Machine-learning estimates for known or invented materials:

Within ML-r2SCAN, orthorhombic Al2BaTe6 in Cmce, #64 (at a temperature of 300 K) is found to have a four phonon percent of heat carrying phonons scattering of 18.